Please note that all values here are machine-learned estimates of the indicated method's results, not actual calculations or measurements. Some random noise has been added.

Using surrogate HSE, we find that the binding energy (neutral defects, positive if bound) for a defect pair of a Li interstitial defect and a Hf vacancy defect in ordered Hf₀.₅Zr₀.₅O₂ (Pc, ordered alloy phase) is 6.1 eV.
Note on Ge on B's site next to Se on As's site in cubic BAs (F-43m): binding energy (neutral defects, energy released on pairing) with surrogate HSE is 0.5 eV.
Using surrogate HSE, we find that the binding energy (energy cost of separating the pair) for neutral defects for interstitial Cl next to interstitial Pd in zinc-blende CdTe (F-43m) is 1.1 eV.
Density functional theory with surrogate HSE puts the binding energy E$_b$ for neutral pair from neutral constituents (positive means attraction) for a vacancy–P defect pair (V$_\text{O}$–P$_\text{O}$) in monoclinic zirconium dioxide (P2$_1$/c) at 3.0 eV.
Using surrogate HSE, we find that the binding energy (neutral defects, positive = bound) for Cl on O's site next to interstitial Na in β-Ga2O3 (C2/m) is -0.4 eV.
The short answer is that the surrogate HSE association energy (energy released on pairing) for neutral defects for F on As's site next to interstitial Mn in zinc-blende GaAs (F-43m) is 1.86 eV.
Note that the surrogate HSE complex binding energy (neutral defects, > 0 is attractive) for Mg on Hf's site next to Ni on Hf's site in HfSiO4 (I41/amd) is about 0.53 eV.
Evaluating the binding energy (positive if they attract) (between neutral defects) for an Al-for-Sn substitution adjacent to F at an interstitial site in rutile SnO2 (P42/mnm, #136) with surrogate HSE gives 0.9 eV.
The complex binding energy (sum of the two neutral formation energies minus that of the neutral pair) that surrogate HSE assigns to an adsorbed Ru atom in the first coordination shell of the Cr adatom in ML tungsten diselenide is about 2.9 eV.
The surrogate HSE pairing energy (neutral pair from neutral constituents, > 0 is attractive) for the (Pd_i–La_Hf) defect complex in monoclinic ordered Hf0.5Zr0.5O2 (Pc, chemically ordered alloy) is about 4.36 eV.
With surrogate HSE, the E_bind (> 0 is attractive) for neutral pair from neutral constituents for P on Sb's site next to interstitial Na in zinc-blende GaSb (F-43m) is 0.1 eV.
The surrogate HSE value of the pairing energy (> 0 is attractive) for neutral pair from neutral constituents for Cd on W's site next to interstitial S in 2H-WS2 (P63/mmc) is 0.9 eV.
[surrogate HSE] The binding energy (positive if they attract) (between neutral defects) for arsenic replacing oxygen adjacent to chromium replacing copper in cuprite (red copper oxide) is 1.5 eV.
If you need the E_bind for neutral defects (positive means attraction) for Sn on Ti's site next to interstitial Au in tetragonal SrTiO3 (I4/mcm), surrogate HSE gives 0.1 eV.
We report the surrogate HSE binding energy (positive if they attract) (between neutral defects) for W on Sn's site next to interstitial Sc in rutile SnO2 (P42/mnm) as 0.1 eV.
System: a defect pair of substitutional Mn on the Zn site and substitutional Sb on the Se site (MnZn–SbSe) in cubic zinc selenide; functional: surrogate HSE; pairing energy for neutral defects (positive = bound): about 3.1 eV.
